ML-r2SCAN predicts that tetragonal PdRh₆Mo [P4/mmm] has a plasma frequency of 5.6 eV.
ML-r2SCAN predicts that a (010)-oriented triclinic Ti₁₂Zr₄HfBa₁₅O₄₈ surface [P1] has a surface energy of 1.2 J m⁻².
ML-HSE06 gives orthorhombic IrNi₃O₅ [Pca2₁] a predicted Eg of 0.8 eV.
ML-r2SCAN predicts that orthorhombic Tb₃SbO₇ [Cmcm] has an optical dielectric constant of 4.0.